formula, space group, method, predicted band gap [eV]
strontium ruthenium oxide Sr7Ru2O12, "R32, No. 155", ML-DFT-HSE06, 2.83